# Machine-learning estimates for materials that may not exist (not calculations)

amorphous SiO2/HfO2 with an oxide layer of 75% Ag and 25% Nb
functional: ML-r2SCAN meta-GGA
remark: a learned potential made the glass; this method failed a lab check; the HfO2 is largely crystalline
gate threshold voltage shift: -0.860 V

a-SiO2/(Be,W)Ox/a-HfO2 (Be:W = 50:50 in the interlayer)
functional: ML-r2SCAN meta-GGA
remark: a learned potential made the glass; this method failed a lab check; the HfO2 is largely crystalline
gate threshold voltage shift: 0.010 V

amorphous SiO2/HfO2 with an oxide layer of 75% Te and 25% Ta
functional: ML-r2SCAN meta-GGA
remark: a learned potential made the glass; this method failed a lab check; the HfO2 is largely crystalline
gate threshold voltage shift: -0.823 V

amorphous SiO2/HfO2 with an oxide layer of Ge, at 3.6×10¹⁴ cations/cm²
functional: ML-r2SCAN meta-GGA
remark: a learned potential made the glass; this method failed a lab check; the HfO2 is largely crystalline
gate threshold voltage shift: -0.060 V

a-SiO2/(Gd,Eu)Ox/a-HfO2 (Gd:Eu = 75:25 in the interlayer)
functional: ML-r2SCAN meta-GGA
remark: a learned potential made the glass; this method failed a lab check; the HfO2 is largely crystalline
gate threshold voltage shift: -0.451 V

a-SiO2/(Ag,Al)Ox/a-HfO2 (Ag:Al = 75:25 in the interlayer)
functional: ML-r2SCAN meta-GGA
remark: a learned potential made the glass; this method failed a lab check; the HfO2 is largely crystalline
gate threshold voltage shift: -0.799 V

a-SiO2/(Rb,Ra)Ox/a-HfO2 (Rb:Ra = 75:25 in the interlayer)
functional: ML-r2SCAN meta-GGA
remark: a learned potential made the glass; this method failed a lab check; the HfO2 is largely crystalline
gate threshold voltage shift: -2.038 V

a-SiO2/(Mg,Tm)Ox/a-HfO2 (Mg:Tm = 50:50 in the interlayer)
functional: ML-r2SCAN meta-GGA
remark: a learned potential made the glass; this method failed a lab check; the HfO2 is largely crystalline
gate threshold voltage shift: -0.286 V

a-SiO2/a-HfO2 (B oxide layer, 10.9×10¹⁴ cations cm⁻²)
functional: ML-r2SCAN meta-GGA
remark: a learned potential made the glass; this method failed a lab check; the HfO2 is largely crystalline
gate threshold voltage shift: -0.140 V

a-SiO2/(Sc,W)Ox/a-HfO2 (Sc:W = 75:25 in the interlayer)
functional: ML-r2SCAN meta-GGA
remark: a learned potential made the glass; this method failed a lab check; the HfO2 is largely crystalline
gate threshold voltage shift: -0.123 V

a-SiO2/(P,Ca)Ox/a-HfO2 (P:Ca = 75:25 in the interlayer)
functional: ML-r2SCAN meta-GGA
remark: a learned potential made the glass; this method failed a lab check; the HfO2 is largely crystalline
gate threshold voltage shift: -0.546 V

amorphous SiO2/HfO2 with an oxide layer of 75% U and 25% Sr
functional: ML-r2SCAN meta-GGA
remark: a learned potential made the glass; this method failed a lab check; the HfO2 is largely crystalline
gate threshold voltage shift: -0.350 V

a-SiO2/(Tb,P)Ox/a-HfO2 (Tb:P = 75:25 in the interlayer)
functional: ML-r2SCAN meta-GGA
remark: a learned potential made the glass; this method failed a lab check; the HfO2 is largely crystalline
gate threshold voltage shift: -0.359 V

a-SiO2/(Yb,Ga)Ox/a-HfO2 (Yb:Ga = 75:25 in the interlayer)
functional: ML-r2SCAN meta-GGA
remark: a learned potential made the glass; this method failed a lab check; the HfO2 is largely crystalline
gate threshold voltage shift: -0.182 V

a-SiO2/(Bi,Sr)Ox/a-HfO2 (Bi:Sr = 75:25 in the interlayer)
functional: ML-r2SCAN meta-GGA
remark: a learned potential made the glass; this method failed a lab check; the HfO2 is largely crystalline
gate threshold voltage shift: -0.902 V

a-SiO2/(Be,La)Ox/a-HfO2 (Be:La = 50:50 in the interlayer)
functional: ML-r2SCAN meta-GGA
remark: a learned potential made the glass; this method failed a lab check; the HfO2 is largely crystalline
gate threshold voltage shift: -0.354 V

a-SiO2/(Ti,Sm)Ox/a-HfO2 (Ti:Sm = 75:25 in the interlayer)
functional: ML-r2SCAN meta-GGA
remark: a learned potential made the glass; this method failed a lab check; the HfO2 is largely crystalline
gate threshold voltage shift: -0.159 V

a-SiO2/(Cs,Be)Ox/a-HfO2 (Cs:Be = 75:25 in the interlayer)
functional: ML-r2SCAN meta-GGA
remark: a learned potential made the glass; this method failed a lab check; the HfO2 is largely crystalline
gate threshold voltage shift: -1.914 V

a-SiO2/(Hg,Ba)Ox/a-HfO2 (Hg:Ba = 50:50 in the interlayer)
functional: ML-r2SCAN meta-GGA
remark: a learned potential made the glass; this method failed a lab check; the HfO2 is largely crystalline
gate threshold voltage shift: -1.182 V

amorphous SiO2/HfO2 with an oxide layer of 50% Dy and 50% Pa
functional: ML-r2SCAN meta-GGA
remark: a learned potential made the glass; this method failed a lab check; the HfO2 is largely crystalline
gate threshold voltage shift: -0.183 V

a-SiO2/(Ta,Ag)Ox/a-HfO2 (Ta:Ag = 75:25 in the interlayer)
functional: ML-r2SCAN meta-GGA
remark: a learned potential made the glass; this method failed a lab check; the HfO2 is largely crystalline
gate threshold voltage shift: -0.496 V

a-SiO2/(Cs,Zr)Ox/a-HfO2 (Cs:Zr = 75:25 in the interlayer)
functional: ML-r2SCAN meta-GGA
remark: a learned potential made the glass; this method failed a lab check; the HfO2 is largely crystalline
gate threshold voltage shift: -1.700 V

a-SiO2/(B,Gd)Ox/a-HfO2 (B:Gd = 75:25 in the interlayer)
functional: ML-r2SCAN meta-GGA
remark: a learned potential made the glass; this method failed a lab check; the HfO2 is largely crystalline
gate threshold voltage shift: -0.263 V